formula, symmetry, functional, result
Mn2Na2O5, #14, ML-r2SCAN, predicted least direct gap slope with log volume -2.05 eV
AuHg6SnAg3Mg, #123, ML-r2SCAN, bulk over shear modulus 6.86